Calculated results with some random noise added

A vacancy on the Si sublattice and a vacancy on the Si sublattice on neighbouring sites in 4H-SiC in P63mc was studied in approximate HSE06 (remark: v_Si–v_Si(0) can rearrange into a lower defect; v_Si can rearrange into a lower defect), where its binding energy (positive if they attract) (between neutral defects) equals 0.86 eV. A vacancy of Mo next to a vacancy of Mo in bulk 2H-MoS2 was studied in approximate HSE06 (remark: v_Mo–v_Mo(-3) may not be converged; v_Mo–v_Mo can rearrange into a lower defect), where its position of the -2/-3 level above the VBM equals 1.46 eV. Within approximate HSE06, an oxygen interstitial beside a silicon vacancy in zinc-blende SiGe in F-43m (an ordered alloy) (remark: v_Si–O_i(0) can rearrange into a lower defect) is found to have a neutral-state association energy of 0.92 eV. A nearest-neighbor pair of Mg in place of one Ga atom and C substituting for O in β-Ga2O3 was studied in approximate HSE06, where its ε(0/-1) above the valence band maximum equals 3.59 eV. The nearest-neighbour pair of the La-on-Al substitution and a single Mg atom replacing Al in α-Al2O3 was studied in approximate HSE06, where its charge-neutral pair binding energy equals 1.01 eV. The first-neighbour pair formed by In on the Ge sublattice and a single H interstitial in germanium was studied in approximate HSE06, where its neutral-state association energy equals 1.22 eV. Within approximate HSE06, a single Zr atom replacing Hf paired with interstitial Li at nearest-neighbour distance in monoclinic HfO2 in P21/c (remark: some electrons of Zr_Hf–Li_i(0) may be the host's own) is found to have a binding energy (positive if they attract) (Zr_Hf(0) + Li_i(0) → Zr_Hf–Li_i(0)) of 0.3 eV. Within approximate HSE06, Ca at a site normally held by Al immediately neighbouring one Mg atom in place of a host Al atom in wurtzite AlN in P63mc is found to have a location of ε(-1/-2) above the valence band edge of 2.08 eV. A single Ti atom replacing Hf immediately neighbouring Ga on the Hf sublattice in HfZrO4 in Pc (an ordered alloy) was studied in approximate HSE06, where its binding energy of the -1 complex equals 0.24 eV. Pd atom at an interstitial site [0] in WS2 (bulk 2H) was studied in approximate HSE06, where its diffusion barrier (within the (0 0 1) plane) equals 0.72 eV. Within approximate HSE06, a complex of an Al_Si substitution and Ge substituting for Si in α-quartz SiO2 is found to have a +1/0 level below the conduction band minimum of 7.29 eV. Within approximate HSE06, migration of interstitial As in Sc2O3 in Ia-3 (bixbyite, charge -1) is found to have a hopping barrier for long-range diffusion (in all three dimensions) of 0.84 eV.